# Output of a DFT surrogate for materials that may not exist (not simulated directly)

| Crystal | Method | Estimated band gap E_g of Si0.28125Ge0.71875 [eV] |
|---|---|---|
| Ge/Ge0.71875Si0.28125 heterostructure, (001) orientation, at the in-plane lattice constant of GaAs | ML-HSE06 + spin-orbit coupling | 0.90 |